Q: What does ML-RPBE give for the (10-12) face of Zn in P63/mmc, No. 194?
A: The ΔE_H (RPBE) is 0.48 eV.

Q: What does ML-r2SCAN+rVV10 give for Na (110)/PtGe2 (110), lattice match 3 (remark: this method failed a lab check)?
A: The W_sep is 1.29 J/m2.